Cs3SnSb3 in Cm was studied in ML-HSE06, where its estimated lowest direct energy gap with spin–orbit effects equals 0.7 eV. Within ML-r²SCAN, Ba3MgFe2N6 in P-1 is found to have an estimated lowest direct energy gap with spin–orbit effects of 0.4 eV. K3Ba3Si2S8 in P1 was studied in ML-r2SCAN+rVV10, where its estimated lowest direct energy gap with spin–orbit effects equals 2.7 eV. K3Sr2PaS6 in P21 was studied in ML-r2SCAN+rVV10, where its estimated lowest direct energy gap with spin–orbit effects equals 2.1 eV. Within ML-r2SCAN+rVV10, Mg4SbAsI2 in P2/m is found to have an estimated lowest direct energy gap with spin–orbit effects of 1.4 eV. Ag2BeSnTe3S in Cm was studied in ML-r2SCAN+rVV10, where its estimated lowest direct energy gap with spin–orbit effects equals 0.2 eV. Ra6Y2AlSb3O18 in P-1 was studied in ML-r²SCAN, where its estimated lowest direct energy gap with spin–orbit effects equals 4.1 eV. Within ML-HSE06, RbAuBr6 in P-1 is found to have an estimated lowest direct energy gap with spin–orbit effects of 2.2 eV. Ba2YTaS6 in Fm-3m was studied in ML-HSE06, where its estimated lowest direct energy gap with spin–orbit effects equals 1.2 eV. CsKRb2Ag2Se2Cl2 in P-1 was studied in ML-HSE06, where its estimated lowest direct energy gap with spin–orbit effects equals 2.3 eV. Na2CeCu2Se5 in C2/m was studied in ML-HSE06, where its estimated lowest direct energy gap with spin–orbit effects equals 0.9 eV. Within ML-HSE06, S11H12FIP4Si3 in P1 is found to have an estimated lowest direct energy gap with spin–orbit effects of 3.8 eV. Li3ErCl6 in C2 was studied in ML-HSE06 (remark: 4f levels left out), where its estimated lowest direct energy gap with spin–orbit effects equals 6.7 eV. Within ML-HSE06, AgPtS2 in P2/m is found to have an estimated lowest direct energy gap with spin–orbit effects of 1.3 eV. Within ML-r2SCAN+rVV10, CsTl2VSe4 in I-42m is found to have an estimated lowest direct energy gap with spin–orbit effects of 1.7 eV. TlInSe2S6 in P-1 was studied in ML-HSE06, where its estimated lowest direct energy gap with spin–orbit effects equals 2.1 eV. Ag4SeO5 in C2/c was studied in ML-r²SCAN, where its estimated lowest direct energy gap with spin–orbit effects equals 0.2 eV. Within ML-HSE06, InAlTe3 in Cc is found to have an estimated lowest direct energy gap with spin–orbit effects of 1.5 eV. SrVHGeO6 in P21/c was studied in ML-HSE06, where its estimated lowest direct energy gap with spin–orbit effects equals 4.5 eV. Within ML-HSE06, LaYScAlO6 in P21 is found to have an estimated lowest direct energy gap with spin–orbit effects of 6.4 eV. Within ML-r2SCAN+rVV10, PbAg2I4 in C2/m is found to have an estimated lowest direct energy gap with spin–orbit effects of 1.9 eV. Within ML-r²SCAN, KSrHfF7 in I4/m is found to have an estimated lowest direct energy gap with spin–orbit effects of 7.7 eV. Within ML-r2SCAN+rVV10, Rb2TlInCl4 in P2/m is found to have an estimated lowest direct energy gap with spin–orbit effects of 3.3 eV. Within ML-HSE06, Ca21P2O5F28 in P42/mbc is found to have an estimated lowest direct energy gap with spin–orbit effects of 2.8 eV. Within ML-HSE06, CsLaS2 in P63/mmc is found to have an estimated lowest direct energy gap with spin–orbit effects of 3.5 eV. Within ML-HSE06, K2Cu(CN)4 in Pccn is found to have an estimated lowest direct energy gap with spin–orbit effects of 3.7 eV. K2TaMnGaO7 in P-4 was studied in ML-HSE06, where its estimated lowest direct energy gap with spin–orbit effects equals 3.2 eV. Within ML-r2SCAN+rVV10, CuScCr4S8 in F-43m is found to have an estimated lowest direct energy gap with spin–orbit effects of 1.1 eV. Within ML-r2SCAN+rVV10, RbBa3Tl2ZnBr11 in C2/m is found to have an estimated lowest direct energy gap with spin–orbit effects of 3.6 eV. Within ML-r2SCAN+rVV10, Cs2RbBiCl6 in P21/c is found to have an estimated lowest direct energy gap with spin–orbit effects of 3.4 eV. Li8SiSb4 in Fd-3m was studied in ML-r2SCAN+rVV10, where its estimated lowest direct energy gap with spin–orbit effects equals 0.4 eV. YMgAuO3 in R-3m was studied in ML-r²SCAN, where its estimated lowest direct energy gap with spin–orbit effects equals 2.7 eV.